# Machine-learning estimates for materials that may not exist

Calculations on amorphous HfO2-ZrO2-SrO (42 mol% ZrO2 and 14 mol% SrO, balance HfO2) with ML-r²SCAN (remark: a learned potential made the glass) yield a static dielectric constant ε0 of 19.7.
With ML-r²SCAN, we obtain for amorphous Bi2O3-BaO-Nb2O5 (38.1 mol% Bi2O3 and 11.2 mol% Nb2O5, balance BaO) (remark: a learned potential made the glass) a static dielectric constant ε0 of 17.5.
With ML-r²SCAN, we obtain for amorphous Ta63Ti29N8 oxide (remark: a learned potential made the glass) a static dielectric constant ε0 of 21.4.
With ML-r²SCAN, we obtain for amorphous Al0.77Zr0.13Hf0.1OxNy (N/(N+O) = 0.37) (remark: a learned potential made the glass) a static dielectric constant ε0 of 12.8.